Machine-learning estimates, not calculations

ML-DFT-HSE06 run on wurtzite AlN (space group P63mc), Mg on Al's site next to N on Al's site (remark: shallow levels aren't counted) finished: trap level E_t − E_v (−1/−2) = 3.68 eV